Output of a DFT surrogate for known or invented materials

Q: What does ML-r²SCAN, with HSE06's ε∞ give for orthorhombic PdCo2Np6O18 [Pbcn]?
A: The static k value is 17.7.